Machine-learning estimates, not calculations

compound & space group & case & method & remark & result \\
\hline
diamond cubic Si & - & $\mathrm{As_{Si}}$-$\mathrm{Pd_{Si}}$ complex & ML-predicted HSE06 & - & pairing energy ($\mathrm{As_{Si}}^{•}$ + $\mathrm{Pd_{Si}}$′ + e⁻ → ($\mathrm{As_{Si}}$-$\mathrm{Pd_{Si}}$)′, isolated defects minus complex) 0.89 eV \\
ordered Hf$_{0.5}$Zr$_{0.5}$O$_{2}$ & Pc & $\mathrm{Ge_{Hf}}$-$\mathrm{Hf_{i}}$ complex, an ordered alloy & ML-estimated HSE06 & - & pairing energy ($\mathrm{Ge_{Hf}}$′′ + $\mathrm{Hf_{i}}^{••}$ → ($\mathrm{Ge_{Hf}}$-$\mathrm{Hf_{i}}$)$^{×}$, isolated defects minus complex) 2.29 eV \\
wurtzite GaN & P63mc & interstitial F next to interstitial N & estimated HSE06 & shallow levels aren't counted & trap level E$_{t}$ − E$_{v}$ (1-/2-) 3.03 eV \\
bixbyite Sc$_{2}$O$_{3}$ & - & $\mathrm{P_{O}}$-$\mathrm{F_{i}}$ complex & ML-estimated HSE06 & - & pairing energy ($\mathrm{P_{O}}$′ + $\mathrm{F_{i}}$′ → ($\mathrm{P_{O}}$-$\mathrm{F_{i}}$)′′, isolated defects minus complex) 0.17 eV \\
rutile SnO$_{2}$ & P4$_{2}$/mnm & $\mathrm{Be_{Sn}}$-$\mathrm{Ga_{Sn}}$ complex & estimated HSE06 & - & pairing energy ($\mathrm{Be_{Sn}}$′ + $\mathrm{Ga_{Sn}}$′ → ($\mathrm{Be_{Sn}}$-$\mathrm{Ga_{Sn}}$)′′, isolated defects minus complex) 0.02 eV \\
o-HfO$_{2}$ & Pca2$_{1}$ & $\mathrm{Mn_{Hf}}$-$\mathrm{Se_{O}}$ complex & surrogate HSE06 & - & pairing energy ($\mathrm{Mn_{Hf}}^{•}$ + $\mathrm{Se_{O}}^{••}$ → ($\mathrm{Mn_{Hf}}$-$\mathrm{Se_{O}}$)$^{•••}$, isolated defects minus complex) 1.26 eV \\
cubic In$_{2}$O$_{3}$ & - & $\mathrm{Be_{In}}$-$\mathrm{C_{In}}$ complex & ML-predicted HSE06 & - & pairing energy (neutral defects, isolated defects minus complex) 2.35 eV \\
α-quartz SiO$_{2}$ & - & $\mathrm{P_{O}}$-$\mathrm{Zr_{Si}}$ complex & ML-HSE06 & shallow levels aren't counted & trap level E$_{t}$ − E$_{v}$ (3+/2+) 1.16 eV \\
wurtzite AlN & P63mc & interstitial Cl next to interstitial Fe & ML-HSE06 & - & pairing energy ($\mathrm{Cl_{i}}$′ + $\mathrm{Fe_{i}}^{×}$ → ($\mathrm{Cl_{i}}$-$\mathrm{Fe_{i}}$)′, isolated defects minus complex) 0.6 eV \\
monoclinic ZrO$_{2}$ & - & $\mathrm{H_{i}}$-$\mathrm{Ni_{i}}$ complex & ML-HSE06 & shallow levels aren't counted & trap level E$_{t}$ − E$_{v}$ (2+/1+) 2.85 eV \\
4H-SiC & P63mc & Au on C's site next to interstitial H & ML-HSE06 & shallow levels aren't counted & trap depth E$_{c}$ − E$_{t}$ (2+/1+) 2.86 eV \\
CdTe & F$\bar{4}$3m & zirconium diffusing interstitially, zinc-blende, net charge +4 & ML-r2SCAN & - & migration barrier 1.48 eV \\
anatase (TiO$_{2}$) & - & $\mathrm{Be_{Ti}}$-$\mathrm{H_{i}}$ complex & ML-predicted HSE06 & shallow levels aren't counted & trap level E$_{t}$ − E$_{v}$ (2+/1+) 0.68 eV \\
zircon-type HfSiO$_{4}$ & - & $\mathrm{B_{Si}}$-$\mathrm{Cl_{O}}$ complex & surrogate HSE06 & - & pairing energy ($\mathrm{B_{Si}}^{•}$ + $\mathrm{Cl_{O}}^{••}$ → ($\mathrm{B_{Si}}$-$\mathrm{Cl_{O}}$)$^{•••}$, isolated defects minus complex) 1.52 eV \\
MgO & Fm$\bar{3}$m & nitrogen diffusing interstitially, rock-salt, triply negative & ML-predicted r2SCAN & - & migration barrier 1.82 eV \\
BN & F-43m & Ge migration by the interstitial mechanism, zinc-blende, charge 0 & estimated r2SCAN & - & migration barrier 1.52 eV \\
C & Fd-3m & O on C's site next to interstitial N & ML-predicted HSE06 & - & pairing energy ($\mathrm{O_{C}}^{×}$ + $\mathrm{N_{i}}^{×}$ → ($\mathrm{O_{C}}$-$\mathrm{N_{i}}$)$^{×}$, isolated defects minus complex) 4.41 eV \\
β-Ga2O3 & C2/m & S on O's site next to interstitial O & surrogate HSE06 & shallow levels aren't counted & trap level E$_{t}$ − E$_{v}$ (4+/2+) 1.24 eV \\
zinc-blende AlAs & F-43m & Hf on Al's site next to Na on Al's site & ML-HSE06 & - & pairing energy ($\mathrm{Hf_{Al}}^{•}$ + $\mathrm{Na_{Al}}^{×}$ → ($\mathrm{Hf_{Al}}$-$\mathrm{Na_{Al}}$)$^{•}$, isolated defects minus complex) 0.23 eV \\
tetragonal TiSrO$_{3}$ & - & $\mathrm{Ga_{Ti}}$-$\mathrm{Mn_{Ti}}$ complex & surrogate HSE06 & - & pairing energy ($\mathrm{Ga_{Ti}}$′ + $\mathrm{Mn_{Ti}}^{••}$ → ($\mathrm{Ga_{Ti}}$-$\mathrm{Mn_{Ti}}$)$^{•}$, isolated defects minus complex) 0.15 eV \\
ZnGaInO$_{4}$ & P2/m & $\mathrm{As_{Ga}}$-$\mathrm{F_{O}}$ complex, an ordered alloy & ML-HSE06 & - & pairing energy (Fermi level at the valence band maximum, isolated defects minus complex) -1.01 eV \\
zinc-blende InP & F-43m & Cl on P's site next to interstitial K & estimated HSE06 & - & pairing energy ($\mathrm{Cl_{P}}^{••}$ + $\mathrm{K_{i}}^{•}$ → ($\mathrm{Cl_{P}}$-$\mathrm{K_{i}}$)$^{•••}$, isolated defects minus complex) -0.62 eV \\
cubic GaAs & - & $\mathrm{Na_{Ga}}$-$\mathrm{V_{Ga}}$ complex & ML-estimated HSE06 & - & pairing energy ($\mathrm{Na_{Ga}}^{×}$ + $\mathrm{V_{Ga}}^{×}$ → ($\mathrm{Na_{Ga}}$-$\mathrm{V_{Ga}}$)$^{×}$, isolated defects minus complex) 1.34 eV \\
CuAu-I ordered InGaAs2 & P-4m2 & Li on Ga's site next to P on As's site, an ordered alloy & ML-predicted HSE06 & - & pairing energy ($\mathrm{Li_{Ga}}$′ + $\mathrm{P_{As}}^{×}$ → ($\mathrm{Li_{Ga}}$-$\mathrm{P_{As}}$)′, isolated defects minus complex) 0.29 eV \\
BeO & P6$_{3}$mc & gold diffusing interstitially, wurtzite, singly positive & estimated HSE06 & - & migration barrier 0.73 eV \\
2H-MoS$_{2}$ & P6$_{3}$/mmc & $\mathrm{Nb_{Mo}}$-$\mathrm{Sn_{Mo}}$ complex & estimated HSE06 & - & pairing energy (Fermi level at the conduction band minimum, isolated defects minus complex) -0.89 eV \\